Estimated by a model fitted to DFT

## Os(0001)/In2O3(01−12) (corundum structure) stack
ML-r²SCAN+rVV10 results
remark: this method failed a lab check: a work of adhesion's change between two substrates
ideal work of separation (W_sep): 2.05 J m-2

## bcc V(110) on top of cubic ScPt3(110)
ML-r²SCAN+rVV10 results
separation work: 5.32 J m-2

## rutile RuO2(100) on top of trigonal CaMg2Sb2(0001)
ML-r²SCAN+rVV10 results
remark: this method failed a lab check: work of separation
separation work: 1.69 J m-2

## monoclinic Ga2Se3(010) on top of rhombohedral NaLuS2(10-14)
ML-r²SCAN+rVV10 results
separation work: 0.64 J m-2